A fitted model's guesses.

With ML-r2SCAN, we obtain for intermetallic HfPd3 (space group No. 221) (remark: without LO-TO splitting) a top optical phonon of 193 cm-1.

With ML-PBEsol + SOC, we obtain for CrSn2 (space group I41/amd) a phonon-limited resistivity at 300 K of 75 μΩ cm.